Neural-network predictions (not calculations).

Q: What does ML-r2SCAN with HSE06 band edges give for Li on Na's site in Na2LiAlAs2 [Cmce] (in the growth that favours it most) (remark: further charges may be stable)?
A: The formation energy with Fermi level in mid gap is 0.19 eV.

Q: What does ML-r2SCAN+rVV10 give for CuZn(110) on a HfGeO₄(001) (scheelite structure) substrate (remark: this method failed a lab check)?
A: The work of separation is 0.70 J/m².

Task: estimate the ML-r2SCAN result for Sc₇CrB₁₆ [P6/mmm, No. 191].
Answer: phonon-limited resistivity at 300 K 18.0 μΩ cm

Task: estimate the ML-r2SCAN, quasi-harmonic to first order result for TaAl₂Si₃W₃ [C2/m, No. 12].
Answer: mean linear thermal expansion at 300 K by r2SCAN 6.8 10⁻⁶/K